Calculated results with some random noise added

approximate r2SCAN run on monoclinic HfO2, gold hopping between interstitial positions, q=+3 finished: migration barrier (in all three dimensions) = 3.64 eV
approximate HSE06 run on alpha-GaN, tin-sulfur pair (Sn_Ga–S_N) finished: binding energy (positive if they attract) (S_N(+1) + Sn_Ga(+1) + e⁻ → S_N–Sn_Ga(+1)) = -0.31 eV